Machine-learning estimates for possibly hypothetical materials

ML-HSE06 run on MgBeSn2As4 (space group I-4), aluminum on the tin site (Al_{Sn}) (remark: further charges may be stable) finished: (0/1−) defect level above the top of the valence band = 0.0 eV